Machine-learning estimates, not calculations

diamond cubic Si in #227, cobalt in an interstitial position complexed with nickel in an interstitial position (Coᵢ–Niᵢ)
functional: ML-HSE06 hybrid DFT
Eb (isolated defects minus complex) for Fermi level at the conduction band minimum: 0.18 eV

AlAs in F-43m, Nb migration by the interstitial mechanism, zinc-blende, charge -1
functional: estimated HSE06 hybrid DFT
migration barrier: 1.85 eV